Estimates, from a fitted model

# ML-estimated total thermal conductivity [W m⁻¹ K⁻¹]; ML-estimated incompressibility [GPa]; ML-estimated Debye temperature [K]; ML-estimated Young's modulus E [gigapascals]
Mg₈SiSn₃: 3.8 44.9 385 82
AlLaS₄Sr: 1.2 52 288 67
BaAg2Se2: 0.64 46.9 182 47.5
Be2Na2AgF7 [P-421m]: 1.3 43.1 326 41.3
NaSmTe2: 1.6 29.9 188 44.6
CaSe3: 1.3 36.0 228 49.9
Na₃HoCl₅.₇₆Br₀.₂₄: 1.0 20.8 224 26.4
Bi₈Pb₅S₁₇: 0.74 42.7 194 59